A fitted model's guesses for possibly hypothetical materials (not first-principles results).

intermetallic Mn4InGa3 (space group Im-3m, no. 229)
functional: ML-r2SCAN
energy of formation: -0.12 eV per atom

USn4 (space group Imma)
functional: ML-r2SCAN
energy of formation: -0.13 eV per atom

amorphous WO3-doped HfO2 (10 mol% WO3)
functional: ML-r2SCAN+rVV10
remark: a learned potential made the glass
Young's modulus: 129 GPa

intermetallic NbMo4Ga (space group C2/m, no. 12)
functional: ML-r2SCAN
shear modulus: 103 GPa

intermetallic MgPtSn2 (space group Imm2, no. 44)
functional: ML-r2SCAN
resistivity at 300 K: 24.4 μΩ cm

scandium indium hafnium sulfide ScInHfS5 (space group Aea2, no. 41)
functional: ML-r2SCAN+rVV10
estimated band gap: 1.57 eV

yttrium iridium arsenide YIrAs (space group I4_1md, no. 109)
functional: ML-r2SCAN
plasma frequency: 3.63 eV

TaVNiSnIr2 (space group P-4m2, no. 115)
functional: ML-r2SCAN
plasma frequency: 2.15 eV

silver vanadium fluoride Ag2VF7 (space group C2/c, no. 15)
functional: ML-r2SCAN
hole mass: 4.5 m_e

sodium zinc gallium oxide NaZn2GaO4 (space group I-4, no. 82)
functional: ML-r2SCAN
electronic permittivity by r2SCAN: 3.57

hafnium nitride Hf4N3 (space group R-3m, no. 166), (01-12)-oriented surface
functional: ML-r2SCAN
work function: 3.15 eV

Al2O3 (space group R-3c), Fe on Al's site
functional: ML-r2SCAN
remark: further charges may be stable
transition level above valence band (0/-1): 4.56 eV